{"compound": "Na2Cu(C5S5)2·6H2O", "space_group": "P-1", "method": "ML-r2SCAN+rVV10", "estimated band gap [eV]": 0.58}
{"compound": "ordered Mg0.5Cd2.5As2(021) surface", "space_group": "Pmmn, no. 59", "method": "ML-r2SCAN+rVV10", "ionization potential [eV]": 4.66}
{"compound": "TaAg12", "space_group": "Im-3", "method": "ML-r2SCAN", "plasma frequency [eV]": 3.89}
{"compound": "amorphous As36Ga25Se3Ag36", "method": "ML-r2SCAN+D3", "remark": "a learned potential made the glass", "formation energy [eV/atom]": -0.55}
{"compound": "Bi2Cu2ZrO4Se2(112) surface", "space_group": "I4/mmm, no. 139", "system": "from the bulk band edges", "method": "ML-HSE06", "ionization potential [eV]": 4.70}
{"compound": "cubic LaRh2(111) grown on TiSi2(001) (Fddd)", "method": "ML-r2SCAN+rVV10", "remark": "this method failed a lab check", "work of separation [J/m²]": 3.15}
{"compound": "amorphous Ag20Sb38Te42", "method": "ML-r2SCAN with HSE06's shift", "remark": "a learned potential made the glass; this method failed a lab check", "estimated Tauc gap [eV]": 0.40}
{"compound": "amorphous Sc0.5Al0.28Y0.22ON0.333", "method": "ML-HSE06", "remark": "a learned potential made the glass", "estimated gap with tail states [eV]": 3.88}